Estimates, from a fitted model

# ML-estimated E_g [eV]; ML-estimated formation enthalpy [eV/atom]; ML-estimated Debye temperature [kelvins]; ML-estimated highest optical phonon frequency [cm⁻¹]; ML-estimated heat conductivity [W/(m K)]
Cs₄SeBr₆ is 2.5, -1.5, 110, 190, 0.367
Al₀.₀₅Zn₀.₉₅Sb₀.₁₁Te₀.₈₉ is 1.9, -0.55, 228, 270, 3.40
GeTe0.4Se0.6 is 0.68, -0.24, 201, 200, 0.88
Ga₁₀Sn₆Se₂₁ is 1.7, -0.61, 203, 270, 1.11
Cu2GeS2O is 1.8, -0.65, 316, 650, 1.20
Mg₂Ge₀.₉₄B₀.₀₆Se₄ is 2.1, -1.0, 258, 390, 1.45
DyGa3Ru2O10 is 1.1, -2.1, 509, 770, 3.25
ZnS₀.₅Te₀.₅ is 2.5, -0.79, 269, 310, 5.2